Estimated by a model fitted to DFT

| Compound | Method | Remark | Work of separation W_sep [J/m²] |
|---|---|---|---|
| I4/mmm Pt2Si(100) on I41/amd YSi2(001) | surrogate r²SCAN+rVV10 | - | 2.91 |
| hexagonal AlB2 (10-11) grown on TaN (10-10) (P-6m2) | surrogate r²SCAN+rVV10 | - | 2.13 |
| tetragonal In (110) grown on cubic Ag (110) | surrogate r²SCAN+rVV10 | - | 1.75 |
| hexagonal K3P (0001) grown on monoclinic Ca3V2O8 (201) | surrogate r²SCAN+rVV10 | - | 0.51 |
| trigonal Ta2N (0001) grown on tetragonal Cu2CdSnTe4 (001) | surrogate r²SCAN+rVV10 | this method failed a lab check: work of separation | 2.63 |
| W (110) (Im-3m) grown on cubic NdSe (100) | surrogate r²SCAN+rVV10 | - | 2.16 |
| I-4 Ni3P(110) on P63/mmc Ru2B3(10-11) | surrogate r²SCAN+rVV10 | - | 3.49 |
| hexagonal Ru (10-11) grown on cubic ZrRh3 (100) | surrogate r²SCAN+rVV10 | - | 5.11 |